Crystal; Symmetry; Method; Elastic shear modulus [GPa]
Sr2CaO3; P-3m1; ML-r2SCAN meta-GGA; 64
tetragonal Cu4Ti; I4/m, No. 87; ML-r2SCAN meta-GGA; 58